| Compound | Symmetry | System | Method | Remark | Result |
|---|---|---|---|---|---|
| CoNbO4 | P-1 | Nb on Co's site | ML-HSE06 | further charges may be stable | (+1/0) thermodynamic transition level above the valence band edge 2.9 eV |
| S2 Se1 | P1 | - | ML-r²SCAN+rVV10 | without LO-TO splitting | ω_max(Γ) 470 cm⁻¹ |
| GeTa2O6 | C2/c | (100) surface | ML-r²SCAN+rVV10 | - | valence band maximum below the vacuum level 6.1 eV |
| (100) Ge1 Nb1 O4 surface | P2₁/c | - | ML-RPBE | - | DFT (RPBE) adsorption energy for N* 2.0 eV |
| scandium trialuminide (111) on corundum-structured alumina(0001) | - | - | ML-r²SCAN+rVV10 | this method failed a lab check | separation work 1.1 J/m2 |
| amorphous alumina with a HfOs metal gate | - | - | ML-r2SCAN | a learned potential made the glass; this method failed a lab check | effective work function (EWF) 3.7 eV |
| (022̄1) K1 Mo1 Nb1 O6 surface | P3 | - | ML-RPBE | - | ΔE_ads(CO) at the RPBE level -0.2 eV |
| P2 Si1 Zn1 | Pna2₁ | neutral Zn monovacancy (V_Zn), Zn-rich conditions | ML-r2SCAN | - | formation energy E_f 3.5 eV |
| Ni4AlAs3 | P-6m2 | - | ML-r2SCAN | - | formation enthalpy -0.3 eV per atom |
| amorphous Ta67Nb14Si19 | - | - | ML-r2SCAN | a learned potential made the glass | ΔE_form -0.1 eV per atom |
| amorphous Ca26P30Sc23Co21 | - | - | ML-r2SCAN | a learned potential made the glass | ΔE_form -0.7 eV per atom |
| C₁₁H₈O₄ | P1̄ | neutral O monovacancy (V_O), O-rich conditions | ML-r2SCAN | - | formation energy E_f 2.6 eV |
| dimolybdenum carbide deposited on aluminum nitride (0001) | - | - | ML-r2SCAN | - | interfacial energy 2.4 J/m2 |
| NaMg6GaS8 | Fm-3m | S migration by the interstitial mechanism, path: the easiest | ML-r²SCAN+rVV10 on a learned potential's paths | - | migration energy 0.4 eV |
| Al48 Ge11 Hf1 O96 | C2/m | - | ML-r2SCAN | - | low-frequency dielectric constant 9 |
| Au1 O6 Pd1 Ru1 | C2/c | - | ML-r2SCAN | - | shear modulus μ 50 GPa |